## RuW2O6 (space group P-31m, #162)
ML-DFT (r2SCAN) results
formation energy: -1.79 eV per atom

## MgSeO4·2H2O (space group I-43d, #220)
ML-DFT (r2SCAN) results
formation energy: -1.26 eV per atom

## MnPd3Ge2 (space group P-62m)
ML-DFT (r2SCAN) results
formation energy: -0.44 eV per atom

## CaY5Ga4Sn3 (space group I-4m2, #119)
ML-DFT (r2SCAN) results
formation energy: -0.77 eV per atom

## Cu2Ni3Pd3S11 (space group C2/m, #12)
ML-DFT (r2SCAN) results
formation energy: -0.36 eV per atom

## Sr6Pd5Ge (space group Immm, #71)
ML-DFT (r2SCAN) results
formation energy: -0.56 eV per atom

## Mg3TiUN5 (space group Cm)
ML-DFT (r2SCAN) results
formation energy: -1.39 eV per atom

## BaSrCu2Se3 (space group R3m)
ML-DFT (r2SCAN) results
formation energy: -1.35 eV per atom